Estimates, from a fitted model

Columns: ML-estimated volume per atom [Å³ per atom]; ML-estimated thermal conductivity [W/(m K)]
ZnCu₂Fe(PO₄)₃, 11.21, 3.13
YBaMn₂Se₅, 25.5, 1.12
SrZnF₆, 13.08, 1.74
TmPt₄B, 15.37, 19.9
Tm4MnNiO9, 11.86, 1.87
Na4SrSi2S7, 22.6, 1.02
AsBrO₂F₆ (space group P2/c, monoclinic), 15.04, 1.15
CsZnCl₃, 30.5, 0.61
CuAgP₃O₉, 12.14, 2.36
MgO2, 9.47, 14.5
BaZr₂CoO₆, 13.08, 2.47
Na2Zn5Si4O14, 12.53, 3.35
Cd7As4H2Si2O22, 12.51, 2.16
Ge₇H₉OCuNi (space group C2/c, monoclinic), 13.52, 2.58
Fe0.933Si1.86Al0.14, 12.50, 12.3
RbK₆C₂S₂SbO₄, 24.1, 0.87